Estimates for ideal, clean interfaces

estimated r2SCAN+rVV10 run on NiSi(001) on top of NiB(010) finished: separation work = 3.1 J/m2
estimated r2SCAN+rVV10 run on ZrPtGe(101) on top of Ti2InN(0001) finished: separation work = 4.4 J/m2
estimated r2SCAN+rVV10 run on PtSi(011) on top of NbB(111) finished: separation work = 3.2 J/m2
estimated r2SCAN+rVV10 run on P-3m1 ZrTe2(0001) on Fm-3m ZrO2(111) (remark: this method failed a lab check: work of separation) finished: separation work = 0.3 J/m2